Estimates, from a fitted model

Columns: ML-estimated band gap [electron-volts]; ML-estimated static dielectric constant; ML-estimated thermal conductivity λ [W/(cm K)]
PbSn2O4 | 2.4, 15.4, 0.0244
KEr2Ag3Te5 | 1.3, 15.0, 0.0064
Na5CeTe4O16 | 3.3, 11.6, 0.0204
Ta2Pb4Se6O21 | 4.0, 32.8, 0.0099
LaAsS2O | 2.2, 26.5, 0.0155
In1.2Ag2.8Se3S | 1.2, 10.5, 0.00317
Cs2OsI6 | 1.1, 7.2, 0.0052
K2Pd0.9Cu0.1Cl4 | 1.7, 4.99, 0.0126
NdMn0.95Cd0.05O3 | 1.2, 18.9, 0.0284
Cs2LiSmBr6 (Fm-3m, No. 225) | 5.4, 8.8, 0.00449
KNdTeP4O14 | 4.8, 9.7, 0.0167
La2CoSnS6 | 0.8, 19.8, 0.0107
Na2VAgSe4 | 1.3, 9.7, 0.0069
Sb1.88Bi0.12S3 | 1.6, 82, 0.0096
Sr2MgSO6 | 6.1, 11.9, 0.0339
ordered Mg0.25Hg0.75S | 1.5, 15.3, 0.0097